Neural-network predictions for known or invented materials

We ran ML-HSE06+D3 on K₂Na₂Be₃Te₂O₃ (P2/c, no. 13) and found that its static k value is 7.6.